Estimated by a model fitted to DFT

Im-3m V(100) on Fd-3m YIr2(110) by estimated r2SCAN+rVV10 → ideal work of separation (W_sep) 5.07 J/m²
orthorhombic FeB (210)/cubic SrTl (100) stack by estimated r2SCAN+rVV10 → ideal work of separation (W_sep) 2.2 J/m²